Machine-learning estimates, not calculations

{"compound": "zincblende SiC", "system": "Li–Be complex (Li_{i}–Be_{Si})", "method": "ML-predicted hybrid DFT (HSE06)", "binding energy (positive if they attract) (Fermi level at mid-gap) [eV]": 1.74}
{"compound": "A-La2O3", "system": "vacancy–Ga complex (V_{O}–Ga_{La})", "method": "ML-predicted hybrid DFT (HSE06)", "binding energy (positive if they attract) (Ga_La(0) + v_O(+1) → Ga_La–v_O(+1)) [eV]": 0.46}
{"compound": "bixbyite In2O3", "space_group": "Ia-3", "system": "As on In's site next to F on O's site", "method": "ML-hybrid DFT (HSE06)", "binding energy (positive if they attract) (Fermi level at mid-gap) [eV]": -0.43}
{"compound": "AlN", "system": "O–H complex (O_{i}–H_{i})", "method": "ML-hybrid DFT (HSE06)", "binding energy (positive if they attract) (H_i(-1) + O_i(-2) → H_i–O_i(-3)) [eV]": -0.67}
{"compound": "AlAs", "system": "Sb–C complex (Sb_{Al}–C_{As})", "method": "ML-estimated hybrid DFT (HSE06)", "binding energy (positive if they attract) (C_As(-1) + Sb_Al(+1) → C_As–Sb_Al(0)) [eV]": 0.68}
{"compound": "ZnTe", "system": "N–La complex (N_{Te}–La_{Zn})", "method": "estimated hybrid DFT (HSE06)", "binding energy (positive if they attract) (La_Zn(+1) + N_Te(-1) → La_Zn–N_Te(0)) [eV]": 0.85}
{"compound": "ZnGaInO4", "space_group": "#10", "system": "W–P complex (W_{Zn}–P_{Zn}), an ordered alloy", "method": "ML-estimated hybrid DFT (HSE06)", "binding energy (positive if they attract) (Fermi level at the conduction band's bottom) [eV]": 0.27}
{"compound": "MgO", "system": "K–Fe complex (K_{i}–Fe_{Mg})", "method": "ML-hybrid DFT (HSE06)", "binding energy (positive if they attract) (Fe_Mg(-1) + K_i(+1) → Fe_Mg–K_i(0)) [eV]": 0.74}